Estimates for ideal, clean interfaces

1. hexagonal GaS(0001)/rhombohedral Bi2Te2Se(0001) junction: estimated r2SCAN+rVV10 work of separation 0.2 J/m²
2. cubic ScAl3(100)/tetragonal Sr3Ti2O7(001) junction: estimated r2SCAN+rVV10 (remark: this method failed a lab check: work of separation) work of separation 1.92 J/m²
3. hexagonal MnAs(10-10)/CsCl-type HoMg(100) junction: estimated r2SCAN+rVV10 work of separation 2.66 J/m²
4. B2 PrHg(110)/tetragonal CuAlS2(103) junction: estimated r2SCAN+rVV10 (remark: this method failed a lab check: work of separation) work of separation 1.65 J/m²
5. orthorhombic NbB(010)/orthorhombic Si2N2O(110) junction: estimated r2SCAN+rVV10 (remark: this method failed a lab check: work of separation) work of separation 2.91 J/m²
6. CuAu-type NbIr(110)/orthorhombic Mo2C(010) junction: estimated r2SCAN+rVV10 work of separation 4.99 J/m²
7. cubic TbHg(100)/cubic SrS(100) junction: estimated r2SCAN+rVV10 (remark: this method failed a lab check: work of separation) work of separation 0.93 J/m²
8. trigonal SiTe2(10-10)/β-DyH2(110) junction: estimated r2SCAN+rVV10 work of separation 1.31 J/m²